Estimates, from a fitted model

compound | ML-estimated formation enthalpy [eV/atom]
SiAu3 -0.03
Na₃ErSi₂O₇ -3.00
Ca₆Co₂SiNiPd₄ -0.51
MgAu₂ intermetallic -0.43
FeBrO -1.25
rhodium monoboride -0.43
Ca₇Sn₆ intermetallic -0.66
TaBrO₂ -2.54
Eu2SO4 -2.85
Hg₂PdO₄ (mercury palladium oxide) -0.49
ZrSb (zirconium antimonide) -0.90
In₃Ti₂ intermetallic -0.26
Cd2SnS4 -0.66
Mn₇GeO₁₂ -2.03
Te₇O₁₃ (P1̄) -1.10
KBrCl2 -1.19
europium(III) bromide (R3̄) -2.01
O3P -2.06
Eu₂MoC₃ (europium molybdenum carbide) -0.22
LiSm₂PBr₂O₅ -3.01
Br4Y -1.85
HPdN 0.09
CuCa₂SO₆ -2.33
PrFO -4.16
La0.28Y0.72 -0.05
FeCoCl₅ (iron cobalt chloride) -1.03
K₆CoO₄ (potassium cobalt oxide) (P4₂/nmc) -1.37
Cu₂S₃O₈ -1.17
Cs₂Sn₀.₉₅Co₀.₀₅Cl₅.₉₃ (cesium tin cobalt chloride) -1.77
Nb₁.₀₇S₁.₉₉Se₀.₀₁ (R3m) -1.20
Ru2Ge -0.12
Cd₂HgI₄Cl -0.66